# Surrogate-model predictions for possibly hypothetical materials

| compound | space group | theory | predicted bandgap energy [eV] |
|---|---|---|---|
| As3H12La | Fm-3c | ML-HSE06 hybrid DFT | 4.12 |